Estimated by a model fitted to DFT

## alpha-quartz GeO2 (P3121), interstitial Co next to interstitial H
estimated HSE06 results
pair binding energy for (Co$_{i}$–H$_{i}$)$^{•••}$ formed from Co$_{i}^{••}$ + H$_{i}^{•}$ (energy cost of separating the pair): -1.21 eV

## monoclinic ZrO$_2$, aluminum diffusing interstitially, q=+3
surrogate HSE06 results
migration barrier: 2.22 eV

## 4H-SiC (P6$_3$mc), copper-titanium pair (Cu$_{i}$–Ti$_{Si}$)
ML-HSE06 results
remark: shallow levels aren't counted
charge-state transition level (0/1-) referenced to the VBM: 2.67 eV

## cubic CdTe, barium-boron pair (BaCd–BCd)
estimated HSE06 results
pair binding energy for neutral defects (energy cost of separating the pair): 0.34 eV

## m-HfO$_2$, tantalum-silicon pair (TaHf–SiO)
estimated HSE06 results
pair binding energy for neutral defects (energy cost of separating the pair): 2.25 eV

## Cu$_2$O (Pn$\bar{3}$m), nitrogen-iron pair (NO–FeCu)
estimated HSE06 results
remark: shallow levels aren't counted
charge-state transition level (1+/0) referenced to the VBM: 0.04 eV

## zinc-blende BN, cobalt diffusing interstitially, q=+2
estimated r2SCAN results
migration barrier: 1.48 eV

## alpha-quartz SiO$_2$, sodium-vacancy pair (Na$_{i}$–V$_{Si}$)
estimated HSE06 results
remark: shallow levels aren't counted
charge-state transition level (1-/2-) referenced to the VBM: 4.41 eV